Learned estimates of DFT results.

Calculations on intermetallic Sr<sub>3</sub>PdCu<sub>3</sub> (C2/m) with ML-r2SCAN yield an ω<sub>p</sub> of 3.06 eV.

Calculations on MnV<sub>2</sub>P<sub>6</sub>Rh<sub>5</sub> (P-4m2) with ML-r2SCAN yield an ω<sub>p</sub> of 2.20 eV.

With ML-r2SCAN, we obtain for Hf2TiO2 (Pnma) an ω<sub>p</sub> of 2.20 eV.

Calculations on intermetallic Lu<sub>4</sub>NiIr<sub>2</sub>Pd (Cmmm) with ML-r²SCAN, from the Fermi surface yield an average plasma frequency of 4.95 eV.